Surrogate-model predictions

[ML-predicted r2SCAN+rVV10] cubic LaPb3(110)/α-Ga(111) stack: work per unit area to separate the interface into two free surfaces = 1.53 J/m^2
[ML-predicted r2SCAN+rVV10] Pm-3m LiTl(100) on Im-3m V(110): work per unit area to separate the interface into two free surfaces = 2.48 J/m^2
[ML-predicted r2SCAN+rVV10] Pm-3m TmIn3(110) on Pm-3m K3AuO(110) (remark: this method failed a lab check: work of separation): work per unit area to separate the interface into two free surfaces = 0.92 J/m^2
[ML-predicted r2SCAN+rVV10] monoclinic Cu2SiSe3(010)/fluorite ThO2(110) stack: work per unit area to separate the interface into two free surfaces = 1.51 J/m^2
[ML-predicted r2SCAN+rVV10] hexagonal Re(0001)/bcc K(110) stack: work per unit area to separate the interface into two free surfaces = 1.24 J/m^2
[ML-predicted r2SCAN+rVV10] hexagonal Ti(0001)/TiSi2(010) [Cmcm] stack: work per unit area to separate the interface into two free surfaces = 5.1 J/m^2
[ML-predicted r2SCAN+rVV10] tetragonal YB4(100)/fluorite-type HgF2(111) stack (remark: this method failed a lab check: work of separation): work per unit area to separate the interface into two free surfaces = 4.23 J/m^2
[ML-predicted r2SCAN+rVV10] Pm-3n Nb3Te(110) on Fm-3m NiSi2(110): work per unit area to separate the interface into two free surfaces = 4.18 J/m^2
[ML-predicted r2SCAN+rVV10] cubic Nb3Sn(110)/antifluorite Na2Te(110) stack (remark: this method failed a lab check: work of separation): work per unit area to separate the interface into two free surfaces = 1.27 J/m^2
[ML-predicted r2SCAN+rVV10] CuPd(110) on a HfSi(210) (FeB type) substrate (remark: this method has passed no lab check, and failed one on pairs that react): reversible work per unit area to separate the interface into two free surfaces = 3.64 J/m^2
[ML-predicted r2SCAN+rVV10] rock-salt ThP(100)/L21 Co2MnAl(100) stack: work per unit area to separate the interface into two free surfaces = 3.05 J/m^2
[ML-predicted r2SCAN+rVV10] rhombohedral Bi(0001)/hexagonal SrPd5(0001) stack: work per unit area to separate the interface into two free surfaces = 2.25 J/m^2
[ML-predicted r2SCAN+rVV10] hexagonal Ni3N(0001)/hexagonal C(0001) stack: work per unit area to separate the interface into two free surfaces = 0.45 J/m^2
[ML-predicted r2SCAN+rVV10] cubic YPd3(111)/cubic Si(111) stack (remark: this method failed a lab check: work of separation): work per unit area to separate the interface into two free surfaces = 3.02 J/m^2
[ML-predicted r2SCAN+rVV10] TaN(10-11) [P-62m]/hexagonal MoC(10-10) stack: work per unit area to separate the interface into two free surfaces = 3.88 J/m^2
[ML-predicted r2SCAN+rVV10] Cmcm NbB(010) on Pnma Ni3B(001): work per unit area to separate the interface into two free surfaces = 5.37 J/m^2
[ML-predicted r2SCAN+rVV10] hexagonal MoTe2(0001)/rhombohedral KLaTe2(0001) stack: work per unit area to separate the interface into two free surfaces = 0.22 J/m^2
[ML-predicted r2SCAN+rVV10] tetragonal MnPd(001)/4H-CdBr2(0001) [4H polytype] stack (remark: this method failed a lab check: work of separation): work per unit area to separate the interface into two free surfaces = 0.71 J/m^2
[ML-predicted r2SCAN+rVV10] orthorhombic GeSe(100)/cubic BaS(100) stack: work per unit area to separate the interface into two free surfaces = 0.51 J/m^2
[ML-predicted r2SCAN+rVV10] trigonal Ti2O(0001)/zinc-blende ZnTe(111)B stack (remark: this method failed a lab check: work of separation): work per unit area to separate the interface into two free surfaces = 2.32 J/m^2
[ML-predicted r2SCAN+rVV10] hexagonal Tc(0001)/tetragonal Mo5Si3(101) stack: work per unit area to separate the interface into two free surfaces = 5.04 J/m^2
[ML-predicted r2SCAN+rVV10] In(101) on ThO2(111) (fluorite structure) (remark: this method failed a lab check: a work of adhesion's change between two substrates): reversible work per unit area to separate the interface into two free surfaces = 0.54 J/m^2
[ML-predicted r2SCAN+rVV10] cubic TaC(100)/cubic PbTe(100) stack (remark: this method failed a lab check: work of separation): work per unit area to separate the interface into two free surfaces = 1 J/m^2
[ML-predicted r2SCAN+rVV10] fcc Ac(111)/fcc Al(111) stack: work per unit area to separate the interface into two free surfaces = 1.98 J/m^2